Estimates, from a fitted model

For each compound: ML-estimated band gap E_g [eV]; ML-estimated Young's modulus E [GPa]; ML-estimated polycrystalline shear modulus [gigapascals]
orthorhombic HoRhO3 | 1.8 210 80
SrHf0.6Ti0.4O3 | 3.6 250 100
Cs2NbAgSe0.04S3.96 | 2.6 19.9 7.8
GaRbSe2 | 2.7 29.5 11
Li0.85Rb0.15NO3 | 4.3 40.0 16
Nb2Ni3S8 | 0.8 68 28
Sb2Se1.37S1.63 | 1.4 36.7 15
Be0.18Cu2.82NO0.396 | 1.5 86 33
tetragonal Na3WBrO4 (P4/nmm) | 4.8 44.6 18
Ca0.95Ba0.05BeO2 | 6.5 162 65
Rb4CrBr6 | 2.4 17.7 6.8
Cr0.05S2W0.95 | 2.0 99 41
NaNi2BCl2O3 | 3.5 60 24
Cu1.97Li0.03ZnSnS4 | 1.5 77 29
NaTaTe3 | 0.29 29.8 12
MgGa2Te4 | 1.8 41.3 16